Estimated by a model fitted to DFT

Formula; Symmetry; Case; Theory; Remark; Result
α-Al2O3; -; Cd on the Al sublattice adjacent to Cl on the O sublattice; ML-predicted HSE06; -; neutral binding energy 7.94 eV
ZrO2; P42/nmc; Ga on O moving with a neighbouring V_O [-1], tetragonal; ML-r2SCAN; -; migration barrier 2.75 eV
diamond-cubic Ge; Fd-3m; As atom occupying a Ge site paired with a Mn interstitial; estimated HSE06; shallow levels aren't counted; location of ε(+1/0) above the valence band edge 0.59 eV
MgO; Fm-3m; 1NN complex of the Se-on-O substitution with one N atom in place of a host O atom; ML-estimated HSE06; -; binding energy (positive if they attract) (between neutral defects) 0.37 eV
sinoite (Si2N2O); -; nearest-neighbour pair of an interstitial H atom and Ga on the Si sublattice; ML-estimated HSE06; -; energy released by the reaction Ga_Si(-1) + H_i(-1) → Ga_Si–H_i(-2) -0.61 eV
zinc-blende InP; -; nearest-neighbor pair of a Te atom occupying a P site and C on the P site; surrogate HSE06; -; binding energy (positive if they attract) (Fermi level at the valence band's top) 0.39 eV
4H-SiC; P63mc; single Al atom replacing C adjacent to a single In atom replacing Si; surrogate HSE06; shallow levels aren't counted; transition level for -1/-2 relative to the VBM 2.47 eV
InGaZnO4; P2/m; complex of one H atom in an interstitial position and P on the Ga sublattice at nearest-neighbour separation, an ordered alloy; estimated HSE06; -; binding energy (positive if they attract) (P_Ga(0) + H_i(+1) → P_Ga–H_i(+1)) 0.73 eV
rhombohedral LaAlO3; -; Ta_La-V_La pair; ML-estimated HSE06; -; energy released by the reaction Ta_La(+2) + v_La(-1) → Ta_La–v_La(+1) 0.81 eV
ZrSiO4; I41/amd; complex of an aluminum atom occupying a silicon site and lithium in place of one silicon atom; surrogate HSE06; -; fixed-charge binding energy for Al_Si(0) + Li_Si(+1) → Al_Si–Li_Si(+1) 0.89 eV
GaN; -; Mn interstitial carrying total charge +3, wurtzite; surrogate r2SCAN; -; energy barrier for diffusion (excluding formation) 1.33 eV
beta-Si3N4; P63/m; substitutional Sn on the Si sublattice paired with a N vacancy; surrogate HSE06; shallow levels aren't counted; distance of the -1/-3 level below the conduction band 1.2 eV
diamond (C); -; Fe on a lattice site neighboring an interstitial vanadium atom; estimated HSE06 hybrid DFT; -; E_bind (Fermi energy at the conduction band edge, energy cost of separating the pair) 2.77 eV
GeO2; -; In substituting Ge and migrating via a Ge vacancy with charge -5, rutile; ML-estimated r2SCAN; -; migration barrier 2.51 eV
SiGe, ordered as zinc blende (the real alloy is random); -; As on the Si site next to Na replacing a Ge atom; ML-predicted HSE06; -; binding energy (positive if they attract) (between neutral defects) 2 eV
polar orthorhombic HfO2; Pca21; As on O's site next to Lu on Hf's site; surrogate HSE06; shallow levels aren't counted; energy of the +4/+2 transition above the valence band top 1.86 eV
α-quartz SiO2; -; C on O's site next to Zn on Si's site; surrogate HSE06; -; complex binding energy for total charge 0 5.28 eV
wurtzite ZnO; -; Ag_Zn-Ni_i complex; ML-predicted HSE06; -; fixed-charge binding energy (q = +2) 0.54 eV
HfZrO4; Pc; P at a site normally held by O next to a vacancy left by a missing Zr atom, an ordered alloy; estimated HSE06; -; fixed-charge binding energy (q = +1) 5.77 eV
monoclinic Ga2O3; -; interstitial Cu next to interstitial K; surrogate HSE06; shallow levels aren't counted; ε(+2/0) above the valence band maximum 3.69 eV
tungstenite (WS2); P63/mmc; F_S-O_S pair; estimated HSE06; -; pair binding energy (F_S(-1) + O_S(0) → F_S–O_S(-1)) 0.32 eV
cubic GaP; -; Zn substituting for Ga beside La replacing a Ga atom; ML-HSE06; shallow levels aren't counted; transition level above valence band (0/-1) 0.13 eV
cubic In2O3; -; nearest-neighbour configuration of the Mo-on-In substitution and one Be atom in an interstitial position; surrogate HSE06; -; binding energy of the neutral pair -0.29 eV
bulk 2H-MoS2; -; nearest-neighbor pair of titanium on the molybdenum site and sodium at a molybdenum site; ML-estimated HSE06; -; binding energy with pair and constituents neutral 0.89 eV
zinc-blende BAs; -; As on B's site next to Mg on B's site; ML-estimated HSE06; shallow levels aren't counted; transition level above valence band (+1/0) 1.27 eV
ZB GaAs; -; Li interstitial paired with substitutional S on the As site at nearest-neighbour distance; ML-HSE06; -; energy lowering upon pairing, S_As(+1) + Li_i(+1) + 2 e⁻ → S_As–Li_i(0) -0.03 eV
hafnon, HfSiO4; -; Mn atom at an interstitial site [+1]; ML-HSE06; -; migration barrier 0.7 eV
cubic ZnSe; -; nearest-neighbor pair of a lithium atom at an interstitial site and interstitial carbon; ML-estimated HSE06; -; binding energy (positive if they attract) (C_i(+2) + Li_i(+1) → C_i–Li_i(+3)) -0.55 eV
B3 AlAs; -; complex of W at an Al site and Zr on the Al site; ML-HSE06; -; binding energy of the complex formed via W_Al(+1) + Zr_Al(+1) → W_Al–Zr_Al(+2) -0.06 eV
rutile TiO2; -; interstitial Cu beside Ag on the Ti site; estimated HSE06; -; binding energy of the pair in charge state +2 0.41 eV
Au; -; O(Au) diffusing via V(Au), fcc; ML-r2SCAN; -; migration enthalpy 0.41 eV
bixbyite Sc2O3; -; Ni_int carrying total charge +1; ML-estimated HSE06; -; migration enthalpy 1.2 eV